compound, space group, functional, ΔE_f [eV/atom]
Au9TiZn5, No. 107, ML-r²SCAN, -0.24
Hf2Ge2SbTe, P4/nmm, ML-r²SCAN+rVV10, -0.66
NbZr5C4, No. 12, ML-r²SCAN, -0.75
Sc2Ti2ReIn, P4/mmm, ML-GGA-PBEsol, -0.26